Task: estimate the ML-r²SCAN result for Hf2Zn3 (space group Fdd2).
Answer: phonon-limited resistivity at 300 K 57 μΩ cm

Task: estimate the ML-r²SCAN result for Ca2Cu9Rh (space group Cmmm).
Answer: phonon-limited resistivity at 300 K 11 μΩ cm

Q: What does ML-r²SCAN give for Ti3Co2Ni (space group P-3m1)?
A: The phonon-limited resistivity at 300 K is 38 μΩ cm.

Task: estimate the ML-r²SCAN result for CsTaRuReTe3 (space group P2_1/m).
Answer: phonon-limited resistivity at 300 K 176 μΩ cm

Task: estimate the ML-r²SCAN result for Sc2WB6 (space group P6/mmm).
Answer: phonon-limited resistivity at 300 K 11 μΩ cm

Task: estimate the ML-r²SCAN result for Cr2Ga6Ag5Mo3Pd4 (space group I4/m).
Answer: phonon-limited resistivity at 300 K 42 μΩ cm

Task: estimate the ML-r²SCAN result for Ba3Ca2Mg2 (space group P4_2/nmc).
Answer: phonon-limited resistivity at 300 K 69 μΩ cm

Q: What does ML-PBEsol give for L12 Au3Cu?
A: The phonon-limited resistivity at 300 K is 4.4 μΩ cm.

Q: What does ML-r²SCAN give for TaAl3Zn6Rh3 (space group Pc)?
A: The phonon-limited resistivity at 300 K is 34 μΩ cm.

Task: estimate the ML-r²SCAN result for HfNi15Pu4 (space group P4/mmm).
Answer: phonon-limited resistivity at 300 K 43 μΩ cm

Task: estimate the ML-PBEsol result for Ni7PdPt56 (space group Imm2).
Answer: phonon-limited resistivity at 300 K 24 μΩ cm

Task: estimate the ML-r²SCAN result for Y17Cd2Te3Au (space group P-1).
Answer: phonon-limited resistivity at 300 K 171 μΩ cm

Q: What does ML-r²SCAN give for Ce9Nd2Si5Sn4 (space group R-3)?
A: The phonon-limited resistivity at 300 K is 211 μΩ cm.

Q: What does ML-r²SCAN give for Gd2Hf10Fe11Rh (space group I4/mmm)?
A: The phonon-limited resistivity at 300 K is 21 μΩ cm.

Task: estimate the ML-r²SCAN result for CaIrO3 (space group P6_322).
Answer: phonon-limited resistivity at 300 K 71 μΩ cm

Task: estimate the ML-PBEsol result for ZrNbTe4 (space group P2/m).
Answer: phonon-limited resistivity at 300 K 84 μΩ cm